Estimates for ideal, clean interfaces

Q: What does estimated r2SCAN+rVV10 give for hexagonal Ta<sub>4</sub>AlC<sub>3</sub>(0001) grown on α2-Ti<sub>3</sub>Al(0001)?
A: The work of separation is 4.7 J m⁻².

Q: What does estimated r2SCAN+rVV10 give for P-3m1 PtTe2(0001) on P63/mmc Re(0001)?
A: The work of separation is 2 J m⁻².

Task: estimate the estimated r2SCAN+rVV10 result for Ir(111) in contact with Zr-terminated 211 MAX-structured Zr<sub>2</sub>SnC(0001) (remark: this method has passed no lab check, and failed one on pairs that react).
Answer: work of separation 5.6 J m⁻²

Task: estimate the estimated r2SCAN+rVV10 result for TiSi<sub>2</sub>(010) (Fddd) grown on cubic ScSb(100).
Answer: work of separation 1.5 J m⁻²

Q: What does estimated r2SCAN+rVV10 give for P21/m PbTi3O7(001) on Fm-3m Cs2TeBr6(111)?
A: The work of separation is 0.5 J m⁻².

Task: estimate the estimated r2SCAN+rVV10 result for Pnma Cr3C2(100) on P21/c Ca3WO6(10-1) (remark: this method failed a lab check: work of separation).
Answer: work of separation 2 J m⁻²

Q: What does estimated r2SCAN+rVV10 give for orthorhombic Cu<sub>2</sub>GeTe<sub>3</sub>(010) grown on monoclinic Nb<sub>6</sub>C<sub>5</sub>(110)?
A: The work of separation is 2 J m⁻².

Q: What does estimated r2SCAN+rVV10 give for cubic Cu<sub>3</sub>TaS<sub>4</sub>(110) grown on orthorhombic Bi<sub>2</sub>SiO<sub>5</sub>(110)?
A: The work of separation is 1 J m⁻².